Estimated by a model fitted to DFT

formula	theory	remark	work of separation [J/m²]
tetragonal Fe2B(001) on a hexagonal Ho(0001) substrate	estimated r2SCAN+rVV10	-	4.01
tetragonal InBi(001) on a tetragonal BaS3(001) substrate	estimated r2SCAN+rVV10	this method failed a lab check: work of separation	0.39